# Neural-network predictions for real and hypothetical materials

ML-r2SCANh predicts that Gd4V3O4Se5 (P42/mbc) (remark: without LO-TO splitting) has a maximum zone-center phonon frequency (no LO-TO splitting) of 543 cm^-1.